# Estimates from a network trained on simulations (not first-principles results)

Compound	Symmetry	Functional	Plasma frequency [eV]
KBa$_4$In$_4$Si$_4$Sb$_2$	P-3m1	ML-r2SCAN+rVV10	2.05